Estimates for ideal, clean interfaces

ML-r2SCAN+rVV10 predicts that P-4m2 AlInAs2 (001) [zincblende (100)] covered by Fd-3m MgAl2O4 (100) has a work of separation (WoS) of 1.26 J/m².

ML-r2SCAN+rVV10 predicts that P42/mnm MoO2(100) on P63/mmc Tl(10-10) has a work of separation (WoS) of 0.78 J/m².

ML-r2SCAN+rVV10 predicts that Pm-3m PdCu3 (110) covered by Fm-3m HoTe (100) has a work of separation (WoS) of 2.16 J/m².

ML-r2SCAN+rVV10 predicts that I4/mmm Pa (101) covered by Pbam Ru5Si3 (100) has a work of separation (WoS) of 5.98 J/m².

ML-r2SCAN+rVV10 predicts that P63mc CdS(11-20) on Pm-3m CsPbF3(110) has a work of separation (WoS) of 0.41 J/m².

ML-r2SCAN+rVV10 predicts that Pnma ZrPtGe(001) on P63/mmc InSe(0001) (remark: this method failed a lab check: work of separation) has a work of separation (WoS) of 0.89 J/m².

ML-r2SCAN+rVV10 gives Pca21 ZrO2 (100) covered by Im-3m Li (110) (remark: this method failed a lab check: work of separation) a work of separation (WoS) of 1.48 J/m².

ML-r2SCAN+rVV10 predicts that Fm-3m NiSi2 (110) covered by P6222 NbSi2 (10-10) has a work of separation (WoS) of 2.54 J/m².

ML-r2SCAN+rVV10 predicts that C2/c Pd5B2 (201) covered by Fm-3m Cu (111) has a work of separation (WoS) of 3.19 J/m².

ML-r2SCAN+rVV10 gives P63/m Si3N4 (11-20) covered by P63/mmc Hf (10-10) (remark: this method failed a lab check: work of separation) a work of separation (WoS) of 3.81 J/m².

ML-r2SCAN+rVV10 gives Pnma ZrGe(010) on P4/mmm CuAu(101) a work of separation (WoS) of 2.54 J/m².

ML-r2SCAN+rVV10 gives Fm-3m Pt (110) covered by P-6m2 ZrTe (10-10) a work of separation (WoS) of 2.33 J/m².